Estimated by a model fitted to DFT

{"compound": "yttrium aluminium garnet", "space_group": "Ia3̄d, No. 230", "system": "migration of the tin interstitial, garnet, 4+ charge state", "method": "estimated DFT-HSE06", "migration barrier [eV]": 1.65}
{"compound": "zirconium(IV) silicate", "space_group": "I4₁/amd, No. 141", "system": "migration of the beryllium interstitial, zircon-type, 2+ charge state", "method": "ML-predicted DFT-r2SCAN", "migration barrier [eV]": 0.37}
{"compound": "Si3N4", "space_group": "P63/m", "system": "Ge migration by the interstitial mechanism, β-phase, charge +1", "method": "surrogate DFT-r2SCAN", "migration barrier [eV]": 0.15}
{"compound": "titanium(IV) oxide", "space_group": "I4₁/amd, No. 141", "system": "migration of the aluminum interstitial, anatase, 1+ charge state", "method": "ML-DFT-r2SCAN", "migration barrier [eV]": 1.37}